formula & theory & remark & formation energy E$_f$ [eV per atom] \\
\hline
glassy LaWNbO$_x$ (La:W:Nb = 53:30:17) & ML-r2SCAN+rVV10 & a learned potential made the glass & -3.1 \\
glassy SiBCN (atomic ratio Si:B:C:N = 34:22:31:13, density 2.275 g/cm³) & ML-r2SCAN+rVV10 & a learned potential made the glass & 0.0 \\
glassy SiN (atomic ratio Si:N = 76:24, density 2.450 g/cm³) & ML-r2SCAN+rVV10 & a learned potential made the glass & -0.2 \\
glassy ZnSnGaO$_x$ (Zn:Sn:Ga = 55:29:16) & ML-r2SCAN+rVV10 & a learned potential made the glass & -1.7 \\
glassy ZrAlHfO$_x$ (Zr:Al:Hf = 49:37:14) & ML-r2SCAN+rVV10 & a learned potential made the glass & -3.5 \\
glassy Ge–Te–Se (39 at.% Ge, 44 at.% Te and 17 at.% Se) & ML-r2SCAN+rVV10 & a learned potential made the glass & 0.0 \\
glassy barium magnesium oxide (Ba$_{0.85}$Mg$_{0.15}$O) & ML-r2SCAN+rVV10 & a learned potential made the glass & -2.8 \\
glassy Sc–Si–Sb (28 at.% Sc, 16 at.% Si and 56 at.% Sb) & ML-r2SCAN+rVV10 & a learned potential made the glass & -0.3 \\